# Estimates from a network trained on simulations (not first-principles results)

| formula | symmetry | system | functional | mean κ_lat at 300 K with no phonon–isotope scattering (r2SCAN phonon BTE) [W/m-K] |
|---|---|---|---|---|
| KAl₈SnBi₂Sb₇ | R3m, rhombohedral | temperature: 300 | ML-r²SCAN | 7.0 |
| magnesium vanadium nitride Mg₅VN₅ | Pbcm, orthorhombic | - | ML-r²SCAN | 6.4 |